Approximate values from a learned model for possibly hypothetical materials (not first-principles results).

- Cl$_{3}$O$_{6}$Pr$_{3}$U (P$\bar{1}$, #2): ML-HSE (remark: 4f levels left out) estimated band gap with spin-orbit coupling 3.20 eV
- Th4Nb7VO28 (P-6m2): ML-r²SCAN estimated band gap with spin-orbit coupling 2.86 eV
- Ba3Ca9Hf4Br12 (C2): ML-HSE estimated band gap with spin-orbit coupling 0.77 eV
- Au$_{3}$Ba$_{2}$In$_{4}$O$_{12}$Sb (P2/c, #13): ML-HSE estimated band gap with spin-orbit coupling 1.64 eV
- ordered Ba$_{0.75}$Sr$_{0.25}$Te (P4/mmm, #123): ML-HSE estimated band gap with spin-orbit coupling 2.03 eV
- Bi$_{5}$GaP$_{3}$Rb$_{3}$Sr$_{9}$ (Pmn2$_{1}$, #31): ML-r2SCAN+rVV10 estimated band gap with spin-orbit coupling 0.68 eV
- ordered Mg$_{0.125}$Cd$_{0.875}$Bi$_{2}$S$_{4}$ (Cmcm, #63): ML-HSE estimated band gap with spin-orbit coupling 1.18 eV
- AsBiCuO$_{6}$ (Imma, #74): ML-r2SCAN+U estimated band gap with spin-orbit coupling 0.57 eV
- GeLiNbO$_{5}$ (C2/c, #15): ML-r²SCAN estimated band gap with spin-orbit coupling 3.53 eV
- Cu$_{2}$N$_{21}$Nb$_{4}$Ti$_{5}$ (C2, #5): ML-HSE estimated band gap with spin-orbit coupling 0.47 eV
- TiGa2Sn2 (Amm2): ML-r²SCAN estimated band gap with spin-orbit coupling 0.00 eV
- CMgTe$_{2}$Y$_{4}$ (P2/m, #10): ML-r²SCAN estimated band gap with spin-orbit coupling 0.00 eV
- BCo$_{16}$P$_{15}$ (P$\bar{3}$, #147): ML-r²SCAN estimated band gap with spin-orbit coupling 0.00 eV
- Ra2CaMoO6 (Fm-3m): ML-GW (G0W0@r2SCAN) estimated band gap with spin-orbit coupling 3.84 eV
- Bi$_{3}$Ca$_{3}$Y$_{2}$ (P6$_{3}$/mcm, #193): ML-r2SCAN+rVV10 estimated band gap with spin-orbit coupling 0.00 eV
- NpRb$_{3}$Se$_{6}$Y$_{2}$ (C2/m, #12): ML-r2SCAN+rVV10 estimated band gap with spin-orbit coupling 1.07 eV
- NbO$_{5}$RbTi (Imm2, #44): ML-HSE estimated band gap with spin-orbit coupling 4.25 eV
- Mg2Sc2O5 (R3m): ML-GW (G0W0@r2SCAN) estimated band gap with spin-orbit coupling 6.43 eV
- Na4ScPu3S8 (R-3m): ML-r2SCAN+rVV10 estimated band gap with spin-orbit coupling 0.30 eV
- B$_{4}$Bi$_{3}$O$_{12}$Sc (Im$\bar{3}$m, #229): ML-r²SCAN estimated band gap with spin-orbit coupling 2.88 eV
- Pt$_{4}$Sb$_{3}$SiSr$_{2}$ (P$\bar{4}$m2, #115): ML-r²SCAN estimated band gap with spin-orbit coupling 0.00 eV
- TaTi$_{2}$ (I4/mmm, #139): ML-r²SCAN estimated band gap with spin-orbit coupling 0.00 eV
- Al5P3Te3 (Pmm2): ML-HSE estimated band gap with spin-orbit coupling 1.03 eV
- Ti2TaMo2 (I4/mmm): ML-HSE estimated band gap with spin-orbit coupling 0.01 eV